ML estimates for known or invented materials

When Ra5In4Te4S7 [Imm2, #44] is calculated with ML-r2SCAN+rVV10 and r2SCAN, the intensity of the strongest IR band is 801 km/mol.
When Li3Sr2CuSi2O8 [P21212] is calculated with ML-r²SCAN, the intensity of the strongest IR band is 1165 km/mol.
We ran ML-r2SCAN+rVV10 and r2SCAN on MgIn2S2Se2 [C2, #5] and found that its intensity of the strongest IR band is 365 km/mol.
When zinc monouranate [Imma, #74] is calculated with ML-r2SCAN+U and HSE06, the intensity of the strongest IR band is 1776 km/mol.
When Ti3Cu4Bi4Mo2O20 [Pc] is calculated with ML-r2SCAN+U and HSE06, the intensity of the strongest IR band is 4279 km/mol.
We ran ML-r2SCAN+U and HSE06 on AcCu3Fe4O12 [Im-3, #204] and found that its intensity of the strongest IR band is 10605 km/mol.
When ZnGd3Fe3TiO12 [R3, #146] is calculated with ML-r2SCAN+U and HSE06, the intensity of the strongest IR band is 4187 km/mol.
We ran ML-r²SCAN on NdZr2Sc3O10 [P1, #1] and found that its intensity of the strongest IR band is 1866 km/mol.
When Ba6MnIn(GaO3)6 [P-1, #2] is calculated with ML-r2SCAN+U and HSE06, the intensity of the strongest IR band is 2271 km/mol.
We ran ML-r2SCAN+U and HSE06 on Mn4VCo3Ir3O16 [C2, #5] and found that its intensity of the strongest IR band is 3044 km/mol.
When Y2ZrGeSe6 [P-1] is calculated with ML-r2SCAN+rVV10 and r2SCAN, the intensity of the strongest IR band is 753 km/mol.
When YOS [P213, #198] is calculated with ML-r²SCAN, the intensity of the strongest IR band is 821 km/mol.
When Sr2Ca3MgAs4 [Cmc21, #36] is calculated with ML-r2SCAN+rVV10 and r2SCAN, the intensity of the strongest IR band is 462 km/mol.
When SrLaO2I [P-1] is calculated with ML-r²SCAN, the intensity of the strongest IR band is 941 km/mol.
We ran ML-r²SCAN on SnP4IrO14 [R3m, #160] and found that its intensity of the strongest IR band is 4528 km/mol.
We ran ML-r2SCAN+rVV10 and r2SCAN on Ba2SiTe5 [P-1, #2] and found that its intensity of the strongest IR band is 251 km/mol.
We ran ML-r2SCAN+rVV10 and r2SCAN on RaYCd3In3Te10 [P1, #1] and found that its intensity of the strongest IR band is 331 km/mol.
When ErBi2O4Br [P4/mmm, #123] is calculated with ML-r²SCAN, the intensity of the strongest IR band is 4349 km/mol.
When AgZn2AlS4 [I-42m, #121] is calculated with ML-r2SCAN+rVV10 and r2SCAN, the intensity of the strongest IR band is 901 km/mol.
When ZnCoF4 [P-1] is calculated with ML-r2SCAN+U and HSE06, the intensity of the strongest IR band is 282 km/mol.
We ran ML-r²SCAN on Ba4Zr3TiO12 [P1] and found that its intensity of the strongest IR band is 4159 km/mol.
When K3CaZn2BiAs4 [P-1] is calculated with ML-r2SCAN+rVV10 and r2SCAN, the intensity of the strongest IR band is 454 km/mol.
When Y6Hf2Cu3W4Cl3O28 [P-6m2, #187] is calculated with ML-r²SCAN, the intensity of the strongest IR band is 6806 km/mol.
When BiNiIO6 [P-31c, #163] is calculated with ML-r²SCAN, the intensity of the strongest IR band is 2265 km/mol.